Surrogate-model predictions

Nb(100) [Im-3m]/WS2(0001) [P63/mmc] junction by ML-estimated r²SCAN+rVV10 (remark: this method failed a lab check: work of separation) → work of separation 1.79 J m⁻²
Ti2AlC(0001) [P63/mmc]/CaMg2Bi2(0001) [P-3m1] junction by ML-estimated r²SCAN+rVV10 (remark: this method failed a lab check: work of separation) → work of separation 2.29 J m⁻²
MoTe2(001) [P21/m]/LiO(0001) [P63/mmc] junction by ML-estimated r²SCAN+rVV10 (remark: this method failed a lab check: work of separation) → work of separation 0.46 J m⁻²
LiPb(11-20) [R-3m]/Ni(100) [Fm-3m] junction by ML-estimated r²SCAN+rVV10 → work of separation 2.49 J m⁻²
TmIn3(110) [Pm-3m]/BaAu2P4(001) [Fddd] junction by ML-estimated r²SCAN+rVV10 (remark: this method failed a lab check: work of separation) → work of separation 1.8 J m⁻²
Au(001) bonded to WSi-terminated W5Si3(110) (W5Si3 type) by ML-estimated r²SCAN+rVV10 (remark: this method has passed no lab check, and failed one on pairs that react) → work of separation 3.41 J m⁻²
Ag(111) [Fm-3m]/Cu2ZnSnSe4(100) [I-4] junction by ML-estimated r²SCAN+rVV10 (remark: this method failed a lab check: work of separation) → work of separation 1.09 J m⁻²
P63/mmc Ti2AlN(0001) on R-3m Al4C3(0001) by ML-estimated r²SCAN+rVV10 (remark: this method failed a lab check: work of separation) → work of separation 2.46 J m⁻²
Al(110) [Fm-3m]/MgCN2(11-20) [R-3m] junction by ML-estimated r²SCAN+rVV10 (remark: this method failed a lab check: work of separation) → work of separation 0.63 J m⁻²
MgI2(0001) [P-3m1]/ZrO2(111) [Fm-3m] junction by ML-estimated r²SCAN+rVV10 → work of separation 0.26 J m⁻²
Pd7Se4(010) [P21212]/HfZrO4(101) [P-1] [baddeleyite (-101)] junction by ML-estimated r²SCAN+rVV10 (remark: this method failed a lab check: work of separation) → work of separation 1.16 J m⁻²
Ti2N(110) [P42/mnm]/MoSi2(101) [I4/mmm] junction by ML-estimated r²SCAN+rVV10 → work of separation 4.56 J m⁻²